1. Cd3Pb on top of Al2O3, with 4.5 interfacial O atoms per nm²: ML-r2SCAN (remark: a learned potential made the glass) work per unit area to separate the interface without relaxation 2.4 J/m^2